Rough figures, taken from calculations and perturbed at random

Q: What does approximate HSE06 give for N at a site normally held by S paired with Ti at a site normally held by Mo at nearest-neighbour distance in 2H-MoS2 (P63/mmc)?
A: The pair binding energy for a Fermi level at mid-gap is -0.41 eV.